Cu₄ZnO₅ (R3m) / ML-r²SCAN / r2SCAN gap without the coupling: 0.5 eV
Zr11Si5 (Amm2) / ML-r²SCAN / Young's modulus: 176 GPa
Sr₂MnAs₂O₇ (P2₁/c) / ML-r2SCAN+U / distance to the next valence band of its spin: 0.00 eV
ScMgPt2 (Fm-3m) / ML-r²SCAN / reflectance (650 nm): 78 %